# Estimates from a network trained on simulations for real and hypothetical materials (not first-principles results)

CuMoNb2 in P4/mmm was studied in ML-r2SCAN meta-GGA, where its intraband plasma frequency equals 5.12 eV.
Fe4AuAl5 in P4/mmm was studied in ML-r2SCAN meta-GGA, where its intraband plasma frequency equals 3.16 eV.
Ir3Zr5Y2 in Pmm2 was studied in ML-r²SCAN, from the Fermi surface, where its average unscreened plasma frequency equals 2.35 eV.
Within ML-r²SCAN+rVV10, TiZrTeAsSe in I-4m2 is found to have an intraband plasma frequency of 3.02 eV.
Within ML-r2SCAN meta-GGA, Co6Cr4La20Sr3Ba2 in Cmcm is found to have an intraband plasma frequency of 1.46 eV.
Zn3Zr5B in P6_3/mcm was studied in ML-r2SCAN meta-GGA, where its intraband plasma frequency equals 2.35 eV.
Within ML-r2SCAN meta-GGA, Hf2Ag3Mg in P4/mmm is found to have an intraband plasma frequency of 4.74 eV.
Within ML-r²SCAN+rVV10, Bi4SnBe2Ba2 in C2/m is found to have an intraband plasma frequency of 3.66 eV.
CaCu8In3 in P3m1 was studied in ML-r2SCAN meta-GGA, where its intraband plasma frequency equals 4.56 eV.
VMoCoPt in Pmmm was studied in ML-r2SCAN meta-GGA, where its intraband plasma frequency equals 5.34 eV.
Within ML-r2SCAN meta-GGA, Ir2RuCa5 in Cmcm is found to have an intraband plasma frequency of 2.38 eV.
Zn3AgCu in Cmcm was studied in ML-r2SCAN meta-GGA, where its intraband plasma frequency equals 7.81 eV.